These calculated values have been blurred a little, so none is exact

## α-Al₂O₃, Si–La complex (SiAl–LaAl)
approximate DFT-HSE06 results
association energy for (La_Al–Si_Al)[+1] from La_Al[0] + Si_Al[+1] (energy released on pairing): -0.19 eV